These calculated values have been blurred a little, so none is exact

Task: estimate the approximate hybrid DFT (HSE06) result for a sulfur dopant on an oxygen site neighboring a hafnium vacancy (S_{O}–V_{Hf}) in monoclinic HfO₂ (P2₁/c) (remark: S_O–v_Hf can rearrange into a lower defect).
Answer: E_CBM - E(2-/4-) 2.02 eV

Task: estimate the approximate hybrid DFT (HSE06) result for an oxygen dopant on a carbon site neighboring fluorine in an interstitial position (O_{C}–Fᵢ) in 4H-SiC.
Answer: binding energy Eb (isolated defects minus complex) for O_{C}[2+] + Fᵢ[-] -> (O_{C}–Fᵢ)[+] 3.12 eV

Q: What does approximate hybrid DFT (HSE06) give for Ca on Ga's site next to In on Ga's site in wurtzite GaN (P63mc)?
A: The E(+/0) - E_VBM is 0.39 eV.